Fe₂ORb₂Sb₂ [I4/mmm, No. 139] by ML-r2SCAN => elastic anisotropy (universal index) 1.3
Cr₇Ti [R3̄m, No. 166] by ML-r2SCAN => imaginary part of the interband dielectric function at 0.75 eV 23